These calculated values have been blurred a little, so none is exact

crystalline InGaZnO4, with Ga and Zn ordered in rows, F on O's site next to W on In's site by approximate HSE06 (remark: F_O–W_In(+4) may not be converged; W_In(+3) may not be converged) => pair binding energy (F_O(+1) + W_In(+3) → F_O–W_In(+4)) -0.62 eV
B1 MgO, empty O lattice site adjacent to the Ti-on-Mg substitution by approximate HSE06 => binding energy (positive if they attract) (Ti_Mg(0) + v_O(0) + e⁻ → Ti_Mg–v_O(-1)) 0.9 eV
4H-SiC, substitutional B on the C sublattice next to a C vacancy by approximate HSE06 => energy gain upon B_C(-1) + v_C(+2) → B_C–v_C(+1) 1.32 eV
silicon, In in place of one Si atom next to Pt at a Si site by approximate HSE06 => energy lowering upon pairing, In_Si(-1) + Pt_Si(+1) → In_Si–Pt_Si(0) 0.98 eV